# Predictions of a model fitted to DFT for possibly hypothetical materials (not simulated directly)

Ra2GaSbS5 (Pnma), Va_Sb (q = 0) center, Sb-rich; ML-r2SCAN+rVV10; defect formation energy 3.03 eV
iron iridium boride Fe2Ir6B (Fm-3m), Va_Fe (q = 0) center, Fe-rich; ML-r2SCAN; defect formation energy 1.96 eV
hafnium magnesium tantalum nitride Hf7Mg10TaN18 (Cmmm), Va_N (q = 0) center, N-rich; ML-r2SCAN; defect formation energy -0.06 eV
Lu2NiSb2 (R3m), neutral Ni vacancy, Ni-rich; ML-r2SCAN; defect formation energy 0.43 eV
V2GeIrRu5Rh (Pbam), Va_Ru (q = 0) center, Ru-rich; ML-r2SCAN; defect formation energy 1.81 eV
intermetallic Sr2CuSn (Amm2), Va_Sr (q = 0) center, Sr-rich; ML-r2SCAN; defect formation energy 1.93 eV
BI3 (Pnma), neutral B vacancy, B-rich; ML-r2SCAN+rVV10; defect formation energy 1.45 eV
Sr3Sc(CO3)F7 (P1), Va_F (q = 0) center, F-rich; ML-r2SCAN; defect formation energy 6.19 eV
cadmium dichromium tetraoxide (Fd-3m), Va_O (q = 0) center, O-rich; ML-r2SCAN; defect formation energy 4.84 eV
ordered Sc0.5Ga0.5N (Pmc21), Va_Ga (q = 0) center, Ga-rich; ML-r2SCAN; defect formation energy 6.75 eV
intermetallic Zr3Ir4Ga4 (Immm), Va_Zr (q = 0) center, Zr-rich; ML-r2SCAN; defect formation energy 3.58 eV
intermetallic Sr4Mg2Fe3Pd4 (P21), Va_Fe (q = 0) center, Fe-rich; ML-r2SCAN; defect formation energy 0.38 eV